The following values are all machine-learning estimates of the named functional's results, rather than calculations or measurements. Some random noise has been added.

For the YCu2/Ge(001) heterointerface hosting Mg occupying one Ge site (remark: an idealized interface), the surrogate r2SCAN segregation energy (dopant energy at the best interface site minus that inside the semiconductor) is -2.2 eV.
Going by surrogate r2SCAN, the segregation energy per atom (most stable interface position minus a position inside the semiconductor) for As substituting for Ge in the interfacial region of Gd3Si5/Ge(111) (remark: an idealized interface) should be -1.0 eV.
The surrogate r2SCAN number for the dopant segregation energy (best interface site relative to the semiconductor interior, negative if the interface is preferred) of the Zr2Cu/Si(001) interface with an interstitial Cr atom (remark: an idealized interface) is -2.0 eV.
The work of separation after relaxation that surrogate r2SCAN+rVV10 assigns to fluorite-type CoSi2(111) coated with Sb(0001), with 5.5 F atoms per square nanometre at the boundary (remark: this method has passed no lab check, and failed one on pairs that react) is 0.5 J/m2.
Within surrogate r2SCAN, the interfacial segregation energy (energy at the preferred interface site, taking the semiconductor interior as zero) for a single N atom replacing Si sitting between the In (body-centred tetragonal) film and the Si(111) surface (remark: an idealized interface) comes to -1.4 eV.
According to surrogate r2SCAN, the solute segregation energy (energy with the dopant at its preferred interface site less that with it in the semiconductor) for Te occupying one Si site at the buried interface of TaMoN-covered Si(001) (remark: an idealized interface) equals -2.1 eV.
Result for the Nb interstitial at the Ni3Ge/SiGe(001) interface (remark: an idealized interface), surrogate r2SCAN level, interfacial segregation energy (energy at the preferred interface site, taking the semiconductor interior as zero): -2.27 eV.
